A fitted model's guesses (not first-principles results).

* LiAgCdAl$_2$S$_5$ [C222]: ML-r2SCAN+rVV10 formation energy -1.1 eV atom⁻¹